Estimates for ideal, clean interfaces

P6<sub>3</sub>/mmc Nb<sub>2</sub>AlC(10-10) with a P4/mmm PdHg(101) overlayer / ML-predicted r2SCAN+rVV10 / work of interfacial separation: 1.9 J/m^2
P6/mmm LaZn<sub>5</sub>(0001) with a Fm-3m Co<sub>2</sub>MnSi(110) overlayer / ML-predicted r2SCAN+rVV10 / work of interfacial separation: 3 J/m^2
I4/mcm Zr<sub>2</sub>Ni(110) with a Fd-3m ZrMo<sub>2</sub>(111) overlayer / ML-predicted r2SCAN+rVV10 / work of interfacial separation: 5.4 J/m^2
Pa-3 MgTe<sub>2</sub>(100) with an I4/mmm MoSi<sub>2</sub>(001) overlayer / ML-predicted r2SCAN+rVV10 (remark: this method failed a lab check: work of separation) / work of interfacial separation: 0.8 J/m^2
F-43m LuNiSb(110) with a P6<sub>3</sub>/mmc Ti<sub>2</sub>GaN(10-10) overlayer / ML-predicted r2SCAN+rVV10 (remark: this method failed a lab check: work of separation) / work of interfacial separation: 1.6 J/m^2
P6<sub>3</sub>/mmc Ti<sub>2</sub>InN(0001) with a P-6m2 NbN(10-11) overlayer / ML-predicted r2SCAN+rVV10 / work of interfacial separation: 4.2 J/m^2
P4/mmm MnAl(001) on Fm-3m CaTe(100) / ML-predicted r2SCAN+rVV10 (remark: this method failed a lab check: work of separation) / work of interfacial separation: 1.1 J/m^2
P4<sub>2</sub>/mnm Ti<sub>2</sub>N(110) with a Fm-3m Rh(110) overlayer / ML-predicted r2SCAN+rVV10 / work of interfacial separation: 6.4 J/m^2
P-62m CaP(10-10) with a Fd-3m Si(100) overlayer / ML-predicted r2SCAN+rVV10 / work of interfacial separation: 1.9 J/m^2
Im-3m V(110) on F-43m LiZnP(110) / ML-predicted r2SCAN+rVV10 (remark: this method failed a lab check: work of separation) / work of interfacial separation: 3.1 J/m^2
P4<sub>1</sub>2<sub>1</sub>2 SiO<sub>2</sub>(001) with a Pnma LaBO<sub>3</sub>(101) overlayer / ML-predicted r2SCAN+rVV10 / work of interfacial separation: 2.3 J/m^2
I4/mcm Nb5Si3(110) on P63/mmc Tc(10-10) / ML-predicted r2SCAN+rVV10 / work of interfacial separation: 4.8 J/m^2
I4/mmm La<sub>2</sub>BiO<sub>2</sub>(101) with a P6<sub>3</sub>/mmc Hf(10-11) overlayer / ML-predicted r2SCAN+rVV10 / work of interfacial separation: 2.3 J/m^2
Pnma Sr<sub>3</sub>GeO(010) with a Pnma HfSi(210) overlayer / ML-predicted r2SCAN+rVV10 (remark: this method failed a lab check: work of separation) / work of interfacial separation: 1.4 J/m^2
Fm-3m HfB12(111) on Fm-3m LaH2(111) / ML-predicted r2SCAN+rVV10 / work of interfacial separation: 3.5 J/m^2
Pm-3m YbPd(111) with a P6<sub>3</sub>/mmc Ti<sub>2</sub>AlC(0001) overlayer / ML-predicted r2SCAN+rVV10 / work of interfacial separation: 3.6 J/m^2